# Machine-learning estimates

compound  functional  d_min (film–substrate) [Å]
orthorhombic MgB4(100) with a wurtzite-derived Mg2PN3(100) overlayer  ML-r²SCAN+rVV10  1.79